Task: estimate the ML-r2SCAN with HSE06 band edges result for ZrOs2 on Ge(111) (remark: this method failed a lab check).
Answer: electron barrier 0.46 eV

Task: estimate the ML-r2SCAN with HSE06 band edges result for AuPb₃/H-terminated diamond (110) (remark: this method failed a lab check).
Answer: electron barrier 4.91 eV

Q: What does ML-r2SCAN with HSE06 band edges give for CuAl on AlGaAs2(110) (remark: this method failed a lab check)?
A: The electron barrier is 0.89 eV.

Q: What does ML-r2SCAN with HSE06 band edges give for Hf₅Sn₃/3C-SiC (001) (remark: this method failed a lab check)?
A: The electron barrier is 0.41 eV.

Task: estimate the ML-r2SCAN with HSE06 band edges result for ErH2 on CdS(000-1) (remark: this method failed a lab check; 4f levels left out).
Answer: electron barrier 0.00 eV

Task: estimate the ML-r2SCAN with HSE06 band edges result for CoSi/GaN (000-1) (remark: this method failed a lab check).
Answer: electron barrier -0.05 eV

Task: estimate the ML-r2SCAN with HSE06 band edges result for ScGa3 on CdTe(001) (remark: this method failed a lab check).
Answer: electron barrier 0.19 eV

Q: What does ML-r2SCAN with HSE06 band edges give for WIr₃/6H-SiC (000-1) (remark: this method failed a lab check)?
A: The electron barrier is 0.86 eV.

Task: estimate the ML-r2SCAN with HSE06 band edges result for Au₃In/GaN (0001) (remark: this method failed a lab check).
Answer: electron barrier 0.91 eV

Q: What does ML-r2SCAN with HSE06 band edges give for RhGe/AlAs (001) (remark: this method failed a lab check)?
A: The electron barrier is 0.93 eV.

Q: What does ML-r2SCAN with HSE06 band edges give for LaC₂/Si (001) (remark: this method failed a lab check)?
A: The electron barrier is 0.23 eV.

Q: What does ML-r2SCAN with HSE06 band edges give for LuSi on diamond(001) (remark: this method failed a lab check)?
A: The electron barrier is 4.32 eV.